Estimated by a model fitted to DFT

Crystal	Functional	Remark	Ideal work of separation [J/m²]
Fm-3m Cu(111) on Pa-3 MgSe2(110)	ML-r2SCAN+rVV10	this method failed a lab check: work of separation	1.59
P-3m1 Pr2O2Se(0001) on P4mm BaTiO3(100)	ML-r2SCAN+rVV10	-	1.43
orthorhombic TaB(010)/cubic LiZnN(110) junction	ML-r2SCAN+rVV10	this method failed a lab check: work of separation	3.86
Pt(001)/HfC(110) (rock salt structure) stack	ML-r2SCAN+rVV10	this method has passed no lab check, and failed one on pairs that react	5.17
tetragonal TiGa3(112)/cubic Mo3Ga(110) junction	ML-r2SCAN+rVV10	-	4.11
cubic Fe(100)/tetragonal Ir3Si(101) junction	ML-r2SCAN+rVV10	-	4.35
Li(110)/YOF(0001) (rhombohedral oxyfluoride structure) stack	ML-r2SCAN+rVV10	this method failed a lab check: a work of adhesion's change between two substrates	0.69
cubic Cu3TaS4(110)/cubic Y2O3(110) junction	ML-r2SCAN+rVV10	-	1.04
R-3m LiPb(10-11) on P63/mmc Co(10-10)	ML-r2SCAN+rVV10	-	2.24
cubic SrZrO3(100)/orthorhombic PdP2O6(010) junction	ML-r2SCAN+rVV10	-	0.97
monoclinic Sr2Ru3O10(100)/orthorhombic RuP2(010) junction	ML-r2SCAN+rVV10	this method failed a lab check: work of separation	0.52
cubic TiTc(110)/hexagonal WSe2(0001) junction	ML-r2SCAN+rVV10	this method failed a lab check: work of separation	1.2
cubic Co(111)/tetragonal MnPt(001) junction	ML-r2SCAN+rVV10	-	4.44
cubic ZnTe(110)/orthorhombic P2O5(100) junction	ML-r2SCAN+rVV10	-	0.12
hexagonal Sc5Si3(0001)/hexagonal Zn(0001) junction	ML-r2SCAN+rVV10	-	2.34
cubic Co2MnSi(110)/cubic Ta(110) junction	ML-r2SCAN+rVV10	-	4.96
Pm-3m HoTl(110) on P4/mmm FePt(101)	ML-r2SCAN+rVV10	-	3.06
orthorhombic FeB(210)/hexagonal MoC(10-10) junction	ML-r2SCAN+rVV10	-	4.39
cubic Li(100)/cubic GaN(110) junction	ML-r2SCAN+rVV10	this method failed a lab check: work of separation	1.99
Fm-3m NdSe(100) on R-3c PrAlO3(01-12)	ML-r2SCAN+rVV10	this method failed a lab check: work of separation	1.15
Fm-3m NaBr(110) on Fd-3m CoCr2O4(110)	ML-r2SCAN+rVV10	-	0.76
P63/mmc Be(0001) on Pnma PbBr2(001)	ML-r2SCAN+rVV10	this method failed a lab check: work of separation	0.33
cubic ZrB12(100)/cubic LaRu2(100) junction	ML-r2SCAN+rVV10	-	3.94
Pbcn BiVO4(001) on R-3 CaPtF6(01-12)	ML-r2SCAN+rVV10	-	0.73
Cmcm ScGe2(010) on P21/m HfS3(001)	ML-r2SCAN+rVV10	this method failed a lab check: work of separation	1.92
Pm-3m SrMg(100) on Fd-3m Ti2C(100)	ML-r2SCAN+rVV10	-	1.94
I41md TaAs(001) on P-3m1 CaMg2Bi2(0001)	ML-r2SCAN+rVV10	this method failed a lab check: work of separation	1.92
cubic TiTc(110)/hexagonal ZrNi3(10-10) junction	ML-r2SCAN+rVV10	-	4.6
orthorhombic CdP2(010)/triclinic HfZrO4(001) [baddeleyite (001)] junction	ML-r2SCAN+rVV10	-	0.59
Al(001)/WC-terminated W2C(110) (ζ-Fe2N structure) stack	ML-r2SCAN+rVV10	this method has passed no lab check, and failed one on pairs that react	3.35
Pm-3m FeNi3(100) on P4/mmm MnGa(001)	ML-r2SCAN+rVV10	-	4.82
F-43m BP(110) on Cmc21 ZrGeTe4(010)	ML-r2SCAN+rVV10	-	0.28